Al2Ga6Ni6Ir3Ru6 (P-1)
functional: ML-r2SCAN
spectral position of the reflectivity minimum: 512 nm

SrLa2Y3Ag3 (P42/m)
functional: ML-r2SCAN
spectral position of the reflectivity minimum: 474 nm